# Properties predicted by machine learning

At the ML-DFT-HSE06 level, Au2Ni2La3 (space group C2/m) shows an estimated bandgap of 0.00 eV.

At the ML-r2SCAN+rVV10 with HSE06 band edges level, the Ru(0001)–1L WSSe (Se side down) interface (remark: this method failed a lab check) shows a Schottky barrier height for electrons of 0.98 eV.

At the ML-DFT-r2SCAN level, an AlRh5V2(2 1 0) slab (space group Pbam) shows a surface energy of 2.34 J/m².

At the ML-r2SCAN+rVV10 with HSE06 band edges level, monolayer ZrS3 on AuIn2(111) (remark: this method failed a lab check) shows a Schottky barrier height for electrons of 0.10 eV.